# Values estimated by a neural network for real and hypothetical materials (not calculations)

crystal; theory; remark; Schottky barrier Φn [eV]
YNi on diamond(001); ML-r2SCAN with HSE06 band edges; this method failed a lab check; 4.31